Calculated results with some random noise added

The (Al_Ga–F_O) defect complex in beta-Ga2O3 (space group C2/m) was studied in approximate DFT-HSE06, where its complex binding energy for neutral pair from neutral constituents (positive if bound) equals -0.16 eV.